Machine-learning estimates, not calculations

| Crystal | Theory | Remark | Result |
|---|---|---|---|
| SrS(100) covered by Y2BiO2(001) | ML-predicted r2SCAN+rVV10 | this method failed a lab check: work of separation | work of interfacial separation 0.54 J/m² |
| cubic La(110) covered by Er(10-10) | ML-predicted r2SCAN+rVV10 | - | work of interfacial separation 1.86 J/m² |
| Au(111) on Ta2B(101) (CuAl2 structure) | ML-predicted r2SCAN+rVV10 | this method has passed no lab check, and failed one on pairs that react | work of separation (WoS) 3.52 J/m² |
| Fm-3m ScSb(100) on Fm-3m RbCl(100) | ML-predicted r2SCAN+rVV10 | this method failed a lab check: work of separation | work of interfacial separation 0.25 J/m² |
| ZnTe(111)A covered by Ti2AlN(0001) | ML-predicted r2SCAN+rVV10 | this method failed a lab check: work of separation | work of interfacial separation 2.32 J/m² |
| 4H SiC(11-20) covered by NaMgF3(010) | ML-predicted r2SCAN+rVV10 | - | work of interfacial separation 1.46 J/m² |
| Tl(10-11) covered by Cr3C(001) | ML-predicted r2SCAN+rVV10 | - | work of interfacial separation 2.03 J/m² |
| I-42d ZnSnAs2(110) on P21/c XeF4(10-2) | ML-predicted r2SCAN+rVV10 | - | work of interfacial separation 1.78 J/m² |
| ThN(111) covered by Ti5Si3(0001) | ML-predicted r2SCAN+rVV10 | - | work of interfacial separation 2.93 J/m² |
| orthorhombic perovskite-structured LaScO3(010) with a Sn(100) overlayer | ML-predicted r2SCAN+rVV10 | this method failed a lab check: a work of adhesion's change between two substrates | work of separation (WoS) 1.12 J/m² |
| tetragonal ZrO2(101) covered by NbGa3(101) | ML-predicted r2SCAN+rVV10 | this method failed a lab check: work of separation | work of interfacial separation 0.91 J/m² |
| Tl(10-10) covered by VTc(110) | ML-predicted r2SCAN+rVV10 | - | work of interfacial separation 2.15 J/m² |
| Rb2CaH4(001) covered by Ca4As2O(001) | ML-predicted r2SCAN+rVV10 | - | work of interfacial separation 0.7 J/m² |
| MnP-structured NiSi(111) with a Pt(001) overlayer | ML-predicted r2SCAN+rVV10 | this method has passed no lab check, and failed one on pairs that react | work of separation (WoS) 4.38 J/m² |
| Ir(111) covered by IrGe4(0001) | ML-predicted r2SCAN+rVV10 | - | work of interfacial separation 3.59 J/m² |
| MoN(10-10) covered by YSb(100) | ML-predicted r2SCAN+rVV10 | - | work of interfacial separation 1.69 J/m² |
| MgAg(110) covered by Fe2B(211) | ML-predicted r2SCAN+rVV10 | - | work of interfacial separation 2.54 J/m² |
| Sm2O2S(0001) covered by Nb5Se4(100) | ML-predicted r2SCAN+rVV10 | this method failed a lab check: work of separation | work of interfacial separation 0.63 J/m² |
| Re(10-10) covered by Gd2BiO2(101) | ML-predicted r2SCAN+rVV10 | - | work of interfacial separation 2.14 J/m² |
| BP(111)B covered by AlInN2(110) [wurtzite (10-10)] | ML-predicted r2SCAN+rVV10 | - | work of interfacial separation 3.01 J/m² |
| TaSi2(0001) covered by Li(100) | ML-predicted r2SCAN+rVV10 | - | work of interfacial separation 1.95 J/m² |
| MgGeO3(11-1) covered by Al(100) | ML-predicted r2SCAN+rVV10 | this method failed a lab check: work of separation | work of interfacial separation 1.46 J/m² |
| Pt3Si(10-1) covered by ScPt(110) | ML-predicted r2SCAN+rVV10 | - | work of interfacial separation 3.55 J/m² |
| TbNiSb(110) covered by Zn2SnO4(100) [spinel (110)] | ML-predicted r2SCAN+rVV10 | - | work of interfacial separation 2.62 J/m² |